Estimates for ideal, clean interfaces

- orthorhombic ScGe(010)/rhombohedral AgScO2(0001) stack: ML-r²SCAN+rVV10 (remark: this method failed a lab check: work of separation) work per unit area to separate the interface into two free surfaces 1.69 J/m2
- Fm-3m Ag(110) on F-43m GaAs(100): ML-r²SCAN+rVV10 (remark: this method failed a lab check: work of separation) work per unit area to separate the interface into two free surfaces 1.43 J/m2
- tetragonal Y2BiO2(101)/cubic NdZn(110) stack: ML-r²SCAN+rVV10 work per unit area to separate the interface into two free surfaces 1.54 J/m2
- cubic Li(110)/orthorhombic CoB(001) stack: ML-r²SCAN+rVV10 work per unit area to separate the interface into two free surfaces 2.64 J/m2
- R-3m RbDyO2(0001) on Fm-3m MgO(100): ML-r²SCAN+rVV10 work per unit area to separate the interface into two free surfaces 0.2 J/m2
- P63/mmc Ti3AlC2(0001) on Fm-3m Yb(110): ML-r²SCAN+rVV10 work per unit area to separate the interface into two free surfaces 2.07 J/m2
- hexagonal NdGa2(0001)/monoclinic LuNbO4(010) stack: ML-r²SCAN+rVV10 (remark: this method failed a lab check: work of separation) work per unit area to separate the interface into two free surfaces 1.41 J/m2
- orthorhombic SrNbO3(101)/monoclinic Al2O3(100) stack: ML-r²SCAN+rVV10 (remark: this method failed a lab check: work of separation) work per unit area to separate the interface into two free surfaces 1.81 J/m2